# Approximate values from a learned model for real and hypothetical materials

Calculations on Rh replacing Sn in Ba3SnO4 in Pmn2_1, orthorhombic with an ML model of the study of a defect (r2SCAN, against HSE06's band edges, with one trapped carrier's self-interaction removed) (remark: further charges may be stable) yield a defect's formation energy in mid-gap, under the growth that favours it of 1.80 eV.
With an ML model of the study of a defect (r2SCAN+rVV10, against HSE06's band edges), we obtain for the H interstitial in In4Se3 in Pnnm, orthorhombic (remark: further charges may be stable) a defect's formation energy in mid-gap, under the growth that favours it of 1.34 eV.
With ML-r2SCAN+rVV10 with HSE06 band edges, we obtain for O on S's site in Ga2TeS4 in I4/m (in the growth that favours it most) (remark: further charges may be stable) a formation energy with Fermi level in mid gap of 1.05 eV.
With an ML model of the study of a defect (r2SCAN, against HSE06's band edges), we obtain for the H interstitial in Ag3Sn2Ge3P6 in I-43m, cubic (remark: further charges may be stable) a defect's formation energy in mid-gap, under the growth that favours it of 1.62 eV.
With an ML model of the study of a defect (r2SCAN+rVV10, against HSE06's band edges), we obtain for P replacing Te in Mg2Cd3TeS4 in I-4m2, tetragonal (remark: further charges may be stable) a defect's formation energy in mid-gap, under the growth that favours it of 0.42 eV.
With ML-r2SCAN with HSE06 band edges, we obtain for interstitial S in CuRhO2 in R-3m (in the growth that favours it most) (remark: further charges may be stable) a formation energy with Fermi level in mid gap of 3.73 eV.
Calculations on C replacing As in Ca3Ge2As4 in P2_1/c, monoclinic (in the growth environment that most promotes this defect) with ML-r2SCAN with HSE06 band edges (remark: further charges may be stable) yield a formation energy with Fermi level in mid gap of 2.38 eV.
With ML-r2SCAN with HSE06 band edges, we obtain for Sr vacancy in SrMg4O5 in Pmmn (in the growth that favours it most) (remark: further charges may be stable) a formation energy with Fermi level in mid gap of -0.55 eV.
With ML-r2SCAN with HSE06 band edges, we obtain for a Ti antisite on the Ga site in GaTiO4 in P2/c, monoclinic (in the growth environment that most promotes this defect) (remark: further charges may be stable) a formation energy with Fermi level in mid gap of -0.65 eV.
With ML-r2SCAN with HSE06 band edges, we obtain for Tm on Ca's site in CaH2 in Pnma (in the growth that favours it most) (remark: further charges may be stable) a formation energy with Fermi level in mid gap of -0.54 eV.
Calculations on As replacing P in ordered In0.75Ga0.25P in P-43m, cubic (in the growth environment that most promotes this defect) with ML-r2SCAN with HSE06 band edges (remark: further charges may be stable) yield a formation energy with Fermi level in mid gap of 0.06 eV.
Calculations on V on Be's site in LiBeN in P21/c (in the growth that favours it most) with ML-r2SCAN with HSE06 band edges (remark: further charges may be stable) yield a formation energy with Fermi level in mid gap of 1.92 eV.